Estimates for ideal, clean interfaces

P213 ZrOS(100) on P42/nmc HfO2(001) was studied in estimated r2SCAN+rVV10, where its work of separation equals 2.04 J/m². Within estimated r2SCAN+rVV10, Pm-3m VRh3 (110)/Fm-3m Cu (111) is found to have a work of separation of 3.57 J/m². Within estimated r2SCAN+rVV10, the La (111)–Mo-ended MoB2 (0001) interface (remark: this method has passed no lab check, and failed one on pairs that react) is found to have a work of separation of 2.99 J/m². Within estimated r2SCAN+rVV10, R-3m CuAlO2 (11-20)/Fm-3m SrS (100) is found to have a work of separation of 0.85 J/m². Within estimated r2SCAN+rVV10, P63/m Ti3Se4(10-10) on Fm-3m Ar(111) (remark: this method failed a lab check: work of separation) is found to have a work of separation of 0.17 J/m². Fm-3m LaSe (100)/C2/m In2Si2O7 (110) was studied in estimated r2SCAN+rVV10 (remark: this method failed a lab check: work of separation), where its work of separation equals 1.99 J/m². Pm-3m HoTl (111)/Pm-3m TmTl (111) was studied in estimated r2SCAN+rVV10, where its work of separation equals 2.41 J/m². P6_3/mmc RhTe (10-10)/Pnma CaZrO3 (001) was studied in estimated r2SCAN+rVV10 (remark: this method failed a lab check: work of separation), where its work of separation equals 0.56 J/m². P-31c Ti6O(0001) on Pm-3m TmAu(111) was studied in estimated r2SCAN+rVV10, where its work of separation equals 3.3 J/m². the CoAl (110)–ThO2 (111) interface was studied in estimated r2SCAN+rVV10 (remark: this method failed a lab check: a work of adhesion's change between two substrates), where its work of separation equals 1.1 J/m². Pm-3m Ti3AlC (110)/Pm-3m ScAl3 (100) was studied in estimated r2SCAN+rVV10, where its work of separation equals 3.37 J/m². P-31m SrSb2O6 (11-20)/P6_322 BaAl2O4 (0001) was studied in estimated r2SCAN+rVV10, where its work of separation equals 2.28 J/m². I-42m Cu2CdSiTe4(001) on Pm-3m CsBr(110) was studied in estimated r2SCAN+rVV10, where its work of separation equals 0.35 J/m². Within estimated r2SCAN+rVV10, P63/mmc ZrNi3(0001) on P42/mnm MgH2(101) (remark: this method failed a lab check: work of separation) is found to have a work of separation of 2.25 J/m². Within estimated r2SCAN+rVV10, Pm-3m NbIr3 (111)/Fm-3m Cu (111) is found to have a work of separation of 4.01 J/m². P-3m1 Ni2In3 (01-11)/Fddd BaAu2P4 (001) was studied in estimated r2SCAN+rVV10 (remark: this method failed a lab check: work of separation), where its work of separation equals 1.62 J/m². C2/m CoGe(001) on R-3m CsICl2(01-12) was studied in estimated r2SCAN+rVV10 (remark: this method failed a lab check: work of separation), where its work of separation equals 1.29 J/m². Within estimated r2SCAN+rVV10, Fm-3m TbTe (100)/Fd-3m LuIr2 (111) is found to have a work of separation of 2.33 J/m². Fm-3m Co (111)/P6/mmm YGa2 (10-11) was studied in estimated r2SCAN+rVV10, where its work of separation equals 3.13 J/m². Within estimated r2SCAN+rVV10, F-43m InAs (110)/P4_2/mnm MgF2 (110) is found to have a work of separation of 0.3 J/m². Within estimated r2SCAN+rVV10, I4/mcm W5Si3 (100)/Pm-3n V3Sb (100) is found to have a work of separation of 3.67 J/m². P-31c Ti3O(0001) on P-6m2 GaSe(0001) was studied in estimated r2SCAN+rVV10 (remark: this method failed a lab check: work of separation), where its work of separation equals 1.97 J/m². Within estimated r2SCAN+rVV10, Immm Na2PtO2 (011)/I4/mcm TlInSe2 (100) is found to have a work of separation of 0.44 J/m². P6_3/mmc Ti2AlC (0001)/Pm-3m ScPt (111) was studied in estimated r2SCAN+rVV10, where its work of separation equals 3.73 J/m².